Estimates for ideal, clean interfaces

formula	functional	remark	W<sub>sep</sub> [J m-2]
Fm-3m TiN(100) on top of R-3m Sb(0001)	ML-estimated r²SCAN+rVV10	-	0.64
P-6m2 NbN(10-10) on top of Fm-3m HfN(100)	ML-estimated r²SCAN+rVV10	-	2.7
Cu(111) in contact with B-terminated ScB<sub>2</sub>(0001) (aluminium diboride type)	ML-estimated r²SCAN+rVV10	this method has passed no lab check, and failed one on pairs that react	4.21
Fm-3m VN(100) on top of Cc Cu<sub>2</sub>SiS<sub>3</sub>(010)	ML-estimated r²SCAN+rVV10	this method failed a lab check: work of separation	0.8